Estimates, from a fitted model

Columns: ML-estimated C33 [GPa]; ML-estimated total thermal conductivity [W m⁻¹ K⁻¹]; ML-estimated heat of formation [eV/atom]; ML-estimated hardness [GPa]; ML-estimated Debye θ [K]
CsGe₃ 43.3, 2.18, -0.19, 2.13, 182
B₂YNNi₂ 294, 24.4, -0.78, 12.9, 508
Al₀.₂Ge₀.₈ 117, 24.0, -0.02, 3.78, 335